These calculated values have been blurred a little, so none is exact.

Estimated pairing energy for B_{C} (q = -1) + Vac_{C} (q = +2) → (B_{C}–Vac_{C}) (q = +1) (positive means attraction) for B on C's site next to a vacancy of C in C (Fd-3m) (approximate r²SCAN): about 3.27 eV.
Based on approximate HSE, the pairing energy for Cl_{Se} (q = 0) + H_{i} (q = 0) → (Cl_{Se}–H_{i}) (q = 0) (positive means attraction) for Cl on Se's site next to interstitial H in 2H-WSe2 (P63/mmc) is estimated at about 0.7 eV.
Next is the Mg_{Hf}–H_{i} pair in HfZrO4 (Pc, modeled as an ordered alloy) (remark: the host may rearrange around Mg_Hf–H_i(+2); a lower state of Mg_Hf–H_i(+2) may be missing; the host may rearrange around Mg_Hf(+1); a lower state of Mg_Hf(+1) may be missing), where approximate HSE puts the pairing energy for Mg_{Hf} (q = +1) + H_{i} (q = +1) → (Mg_{Hf}–H_{i}) (q = +2) (positive means attraction) at about 0.51 eV.
The approximate HSE prediction for the pairing energy for Fermi level at the host's own trapped hole's level (positive means attraction) of Sr on Hf's site next to Zr on Hf's site in monoclinic HfO2 (P21/c) (remark: the host may rearrange around Sr_Hf–Zr_Hf(+2); the host may rearrange around Sr_Hf(+2)) is -0.40 eV.
As for Li on Ga's site next to a vacancy of O in β-Ga2O3 (C2/m), the pairing energy for Li_{Ga} (q = 0) + Vac_{O} (q = +2) → (Li_{Ga}–Vac_{O}) (q = +2) (positive means attraction) with approximate PBE0 comes out at about 0.76 eV.
For the pairing energy for Vac_{Al} (q = -3) + Vac_{O} (q = 0) → (Vac_{Al}–Vac_{O}) (q = -3) (positive means attraction) of a vacancy of Al next to a vacancy of O in alpha-Al2O3 (R-3c) (remark: the host may rearrange around v_Al–v_O(-3); v_Al can rearrange into a lower defect), approximate r²SCAN yields 0.13 eV.
The pairing energy for Be_{Si} (q = -2) + P_{Si} (q = +1) → (Be_{Si}–P_{Si}) (q = -1) (positive means attraction) obtained with approximate r²SCAN for the Be_{Si}–P_{Si} pair in 4H-SiC (P63mc) is 1.15 eV.
The pairing energy for Zn_{Ga} (q = -1) + H_{i} (q = +1) → (Zn_{Ga}–H_{i}) (q = 0) (positive means attraction) obtained with approximate r²SCAN for the Zn_{Ga}–H_{i} pair in GaP is about 0.8 eV.
The approximate r²SCAN pairing energy for Vac_{O} (q = +1) + Vac_{O} (q = +1) → (Vac_{O}–Vac_{O}) (q = +2) (positive means attraction) for the Vac_{O}–Vac_{O} pair in MgO is about -0.6 eV.
